## InAs0.6875P0.3125/MgSe0.375Te0.625 heterojunction on a (001) In0.9375Al0.0625As substrate
ML-HSE06+SOC results
predicted band gap Eg of the first layer: 0.56 eV

## monoclinic Mn4TaC4 in C2/m, #12
ML-DFT-r2SCAN results
net spin moment: 0.109 μB per atom

## monoclinic SiSeS in P21/c, #14, F incorporated on the Se sublattice
ML-r2SCAN+rVV10 with HSE06 band edges results
remark: further charges may be stable
(0/1+) defect level below the bottom of the conduction band: 2.12 eV

## La3CoZn in C2/m
ML-DFT-r2SCAN results
ε2 at 1 eV excluding the intraband (Drude) term: 44.9

## tetragonal AlZn3SbPd5Au4 in I4/mmm, #139
ML-DFT-r2SCAN results
width of the photon-energy range with hyperbolic dispersion: 0.000 eV

## tetragonal CoZn2Zr in P4/mmm, #123
ML-DFT-r2SCAN results
real permittivity ε′ at 633 nm: -0.6

## GaSi in Cmcm
ML-DFT-r2SCAN results
lowest bulk plasmon energy: 15.6 eV

## rhombohedral MnCaTe2 in R-3m, #166
ML-DFT-r2SCAN results
electron density-of-states effective mass: 1.29 m0